Formula  Symmetry  Case  Theory  Remark  Result
Rb2HgSnO4  I-4, no. 82  -  ML-r2SCAN+rVV10  -  effective mass of a hole (m*h) 2.94 m0
Ba2ScF7  P21/c  at 300 K  ML-r²SCAN  -  κ_lat without phonon-isotope scattering 1.21 W m-1 K-1
Pb(001)/MgF2(110) stack  -  -  ML-r2SCAN+rVV10 with HSE06 band edges  -  n-SBH 2.34 eV
amorphous silicon zirconium boron oxide (Si0.49Zr0.27B0.24O1.88)  -  -  ML-r2SCAN+rVV10  a learned potential made the glass  formation energy per atom (E_form) -3.03 eV per atom
(111) RuPdZnIn surface  F-43m, no. 216  -  ML-r²SCAN  -  E_surf 1.80 J/m²
CaAgAs  P4/nmm, no. 129  -  ML-r²SCAN  without LO-TO splitting  highest Γ-point phonon frequency 216 1/cm
BaY2TiO6  Pnma, no. 62  -  ML-r²SCAN  without LO-TO splitting  highest Γ-point phonon frequency 773 1/cm
Sn(100)/AlN(10−10) stack  -  -  ML-r2SCAN+rVV10  this method failed a lab check  interfacial work of separation 1.29 J/m²
SiN(100) (F-43m) with a cubic NbN(100) overlayer  -  -  ML-r2SCAN+rVV10 with HSE06 band edges  this method failed a lab check  n-SBH 1.92 eV
monolayer ZrS3 on TiSe2  -  -  ML-r2SCAN+rVV10 with HSE06 band edges  this method failed a lab check  n-SBH 0.77 eV
U2CuAu3  Fmmm, no. 69  copper–gold anti-site defect pair, charge: 0  ML-r²SCAN  -  total energy change on exchanging the positions of two nearby atoms 0.16 eV
Ba2GeO3  Pnma, no. 62  -  ML-r2SCAN+U  -  modulus of elasticity in shear 29.0 GPa
Mg2Co3Ge  P63/mmc  -  ML-r²SCAN  -  bulk modulus B 117 GPa
Sc2WO6  P42/mnm, no. 136  Mg replacing Sc (MgSc), in the growth regime where the defect forms most readily  ML-r2SCAN with HSE06 band edges  further charges may be stable  formation energy with the Fermi level at midgap 0.30 eV
BeCdGe2N4  I-4, no. 82  at a temperature of 300 K  ML-r²SCAN  -  κ_lat without phonon-isotope scattering 27.8 W m-1 K-1
(100) BaZr2O5 surface  C2/m, no. 12  -  ML-r²SCAN  -  E_surf 0.90 J/m²